Calculated results with some random noise added

- α-Al2O3, substitutional Ge on the Al sublattice next to N substituting for O: approximate HSE06 binding energy of the pair in charge state +1 0.31 eV
- wurtzite GaN, nearest-neighbour configuration of the As-on-N substitution and substitutional B on the Ga site: approximate HSE06 E_B (neutral) 0.72 eV
- monoclinic ZrO2 (P21/c), N at a site normally held by O with one N atom in place of a host O atom as its nearest neighbour: approximate HSE06 position of the +4/+3 level above the VBM 1.75 eV
- HfO2, 0 state of interstitially diffusing Cr, polar orthorhombic, unpaired electrons: 2: approximate r2SCAN (remark: If the spin changes on the way, to 4 unpaired electrons, the barrier in r2SCAN could be as low as 1.75 eV; If the spin changes on the way, to 4 unpaired electrons, the barrier in HSE06 could be as low as 1.60 eV) long-range migration barrier (along [0 0 1]) 2.86 eV
- 4H-SiC, Cl_C-Ga_Si pair: approximate HSE06 (-1/-2) level measured from the valence band maximum 2.78 eV
- β-Ga2O3, F substituting for O paired with an O vacancy: approximate HSE06 binding energy of the pair in charge state +1 0.6 eV
- wurtzite AlN, Hf_Al substitution beside Hf at an Al site: approximate HSE06 transition level for 0/-1 relative to the VBM 5.19 eV
- wurtzite ZnO (P63mc), Na_Zn-Li_i complex: approximate HSE06 (remark: a level of Na_Zn may be missing) complex binding energy for total charge 0 0.48 eV
- Hf0.5Zr0.5O2 in hafnia's polar orthorhombic form, with Hf and Zr in alternate (001) planes, Al_Zr-Sr_Hf pair: approximate HSE06 (remark: the host may rearrange around Al_Zr–Sr_Hf(-1)) transition level below conduction band (-1/-3) 3.6 eV